Approximate values from a learned model for possibly hypothetical materials.

With an ML model of the study of a defect (r²SCAN, against HSE06's band edges), we obtain for arsenic replacing sulfur in tetragonal Al2CS (space group I-42d, No. 122) (remark: further charges may be stable) a defect's formation energy in mid-gap, under the growth that favours it of 1.54 eV.
Calculations on β-AlGaO3/β-Al0.25In0.5Ga1.25O3 on β-Al0.5Ga1.5O3(−201) with an ML model of a dielectric-dependent hybrid + SOC (remark: this method failed a lab check) yield a hole barrier from the first layer into the second of -0.60 eV.
Calculations on Zr2Si/AlSb(110) with ML-r²SCAN with HSE06 band edges (remark: this method failed a lab check) yield an electron barrier of 0.84 eV.
Calculations on D019 Mg3Sn with ML-r2SCAN yield a plasma frequency of 6.16 eV.